Q: What does ML-r2SCAN give for AgMgScF6 (C2/c)?
A: The formation energy from the elements is -3.37 eV per atom.

Task: estimate the ML-r2SCAN result for Ti2Ta2Ir (I4/mmm).
Answer: formation energy from the elements -0.42 eV per atom